* amorphous 57.7Al2O3-37.4HfO2-4.9Bi2O3 (mol%): ML-DFT (r2SCAN) (remark: a learned potential made the glass) static k value 12.0